C$_{18}$H$_{16}$N$_{2}$S$_{3}$ (space group No. 15) by ML-r2SCAN+rVV10 → ΔE$_{f}$ 0.02 eV/atom
CaTiO3 (space group R-3) by ML-r2SCAN+rVV10 → ΔE$_{f}$ -3.46 eV/atom